Zr₅V₃ (I4/mcm, tetragonal); ML-r2SCAN, quasi-harmonic to first order; mean linear thermal expansion at 300 K by r2SCAN: 8.5 10⁻⁶/K
Pd4Ag4Au (I4/mmm); ML-r2SCAN; mean linear thermal expansion at 300 K: 15.0 ppm/K
Y₈Zn₆Fe₁₂Ni₉ (R3̄m, rhombohedral); ML-r2SCAN, quasi-harmonic to first order; mean linear thermal expansion at 300 K by r2SCAN: 11.8 10⁻⁶/K
ordered Mg₀.₆Cd₀.₄S (P6₅22, hexagonal); ML-r2SCAN, quasi-harmonic to first order; mean linear thermal expansion at 300 K by r2SCAN: 7.5 10⁻⁶/K